Output of a DFT surrogate:

Task: estimate the ML-r2SCAN+rVV10 result for ScAuTe2 [P-3m1, no. 164].
Answer: formation energy per atom -0.81 eV per atom

Task: estimate the ML-DFT-r2SCAN result for In3Zn2Hf3BaN9 [P222, no. 16].
Answer: estimated energy band gap 1.41 eV

Q: What does ML-DFT-r2SCAN give for Au5Ir2Y2 [P-4m2, no. 115]?
A: The plasma energy is 3.51 eV.

Task: estimate the ML-DFT-HSE06 result for a (10-11)-oriented surface of Ca2AsCl [R-3m, no. 166] (from the bulk band edges).
Answer: IP 3.96 eV

Q: What does ML-DFT-r2SCAN give for Mn3Ni3S8 [R-3m, no. 166]?
A: The bulk elastic modulus is 82 GPa.

Task: estimate the ML-DFT-r2SCAN result for In4AsSe3 [I4/mmm, no. 139].
Answer: formation energy per atom -0.48 eV per atom

Task: estimate the ML model of a dielectric-dependent hybrid with spin–orbit coupling result for YInO3/K0.5Ag0.5NbO3 on SrZr0.25Hf0.75O3(001) (remark: this method failed a lab check).
Answer: conduction band offset ΔEc (positive if lower in YInO3) -1.68 eV

Q: What does ML-DFT-r2SCAN give for Lu3Te4 [Cmmm, no. 65]?
A: The bulk elastic modulus is 48.7 GPa.

Task: estimate the ML-DFT-r2SCAN result for the (001) surface of La2MgS [Cmcm].
Answer: γ_surf 0.77 J/m^2

Task: estimate the ML-r2SCAN+rVV10 result for amorphous Si0.68Ga0.15Sr0.12B0.05O1.78 (remark: a learned potential made the glass).
Answer: gravimetric density 2.84 g cm⁻³

Q: What does ML-DFT-r2SCAN give for a (01-12)-oriented surface of BaTh28Te28Pd5Pt7 [P3, no. 143]?
A: The E_vac − EF is 3.40 eV.

Task: estimate the ML-r2SCAN+rVV10 with HSE06 band edges result for the cubic cesium auride (110)/cubic bismuth orthosilicate (110) interface.
Answer: valence band offset ΔEv (positive if lower in Bi4Si3O12) 2.55 eV